Estimated by a model fitted to DFT

## monoclinic hafnia, nearest-neighbor Cr_i–Li_i pair
estimated HSE06 results
remark: shallow levels aren't counted
(+2/+1) charge transition level above the VBM: 3.44 eV

## diamond cubic Si [Fd-3m], In on Si's site next to K on Si's site
surrogate HSE06 results
pair binding energy (neutral defects, isolated defects minus complex): 1.81 eV

## wurtzite AlN [P63mc], P on Al's site next to interstitial vanadium (V, which isn't a vacancy)
ML-predicted HSE06 results
remark: shallow levels aren't counted
(−2/−3) charge transition level above the VBM: 5.46 eV

## ceria (cerium dioxide), nearest-neighbor P_O–Ta_Ce pair
ML-estimated HSE06 results
remark: shallow levels aren't counted
(+2/0) charge transition level above the VBM: 2.01 eV

## diamond (carbon), nearest-neighbor Mg_C–Na_i pair
ML-predicted HSE06 results
pair binding energy (Mg_C⁻² + Na_i⁺¹ -> (Mg_C-Na_i)⁻¹, isolated defects minus complex): 3.44 eV

## α-aluminum oxide, nearest-neighbor B_Al–C_O pair
estimated HSE06 results
pair binding energy (B_Al⁰ + C_O⁺² -> (B_Al-C_O)⁺², isolated defects minus complex): 2.58 eV

## zincblende gallium phosphide, nearest-neighbor B_Ga–C_i pair
surrogate HSE06 results
pair binding energy (neutral defects, isolated defects minus complex): 1.1 eV

## Si2N2O [Cmc21], Ru migration by the interstitial mechanism, orthorhombic, charge +1
ML-r2SCAN results
migration barrier: 0.62 eV